These calculated values have been blurred a little, so none is exact

approximate HSE predicts that O-site C neighboring Al-site Mg in sapphire (Al2O3) has a transition level below conduction band (0/-1) of 5.16 eV.
approximate HSE predicts that Zn-site Cu neighboring the O vacancy in ZnO has a binding energy (positive if they attract) (between neutral defects) of 0.01 eV.
approximate HSE predicts that O on F's site next to a vacancy of F in CaF2 (Fm-3m) has a binding energy (positive if they attract) (O_F(-1) + v_F(-1) → O_F–v_F(-2)) of -0.63 eV.
approximate HSE gives Mg on Hf's site next to Mg on Hf's site in HfO2 (Pca21) (remark: the host may rearrange around Mg_Hf–Mg_Hf(0); the host may rearrange around Mg_Hf(+1)) a binding energy (positive if they attract) (Fermi level at the host's own trapped hole's level) of 1.04 eV.